Output of a DFT surrogate (not first-principles results).

Task: estimate the ML-r²SCAN+rVV10 result for a film of Ga(010) on NiSi(011) (MnP type) (remark: this method failed a lab check).
Answer: work of separation 2.25 J/m²